Compound & Space group & Functional & Vibrational Helmholtz energy A$_{vib}$ at 600 K [meV atom⁻¹] \\
\hline
hexagonal SrHfSi3O9 & P-6c2, #188 & ML-r2SCAN & -11 \\
RhGaSr$_{3}$O$_{6}$ & R$\bar{3}$c & ML-r2SCAN & -73 \\
TiBa$_{2}$Se$_{4}$ & P2$_{1}$/m & ML-r²SCAN+rVV10 & -211 \\
BaLaIrRhF12 & P-1 & ML-r2SCAN & -101 \\
W$_{2}$CoYO$_{8}$ & P2 & ML-r²SCAN+U & -49 \\
CaCuCO$_{3}$F$_{2}$ & Pbcm & ML-r2SCAN & -33 \\
NaS2 & I-42d & ML-r2SCAN & -154 \\
NbW3Mg8 & P-6m2 & ML-r²SCAN+rVV10 & -121 \\
SnNi$_{2}$O$_{5}$ & P$\bar{3}$m1 & ML-r²SCAN+U+rVV10 & -32 \\
Tc$_{6}$MnO$_{13}$ & R$\bar{3}$ & ML-r²SCAN+U & -27 \\
Ta$_{4}$FeCoO$_{12}$ & Cmmm & ML-r²SCAN+U & -49 \\
BAu$_{3}$O$_{6}$ & P4$_{1}$2$_{1}$2 & ML-r²SCAN+U & -34 \\
HgFeTa4O12 & R3m & ML-r²SCAN+U & -64 \\
HfAsTe & P4/nmm & ML-r²SCAN+rVV10 & -186 \\
Rb2Se & R-3m & ML-r²SCAN+rVV10 & -276 \\
B$_{2}$SeS$_{2}$ & Imm2 & ML-r2SCAN & -24 \\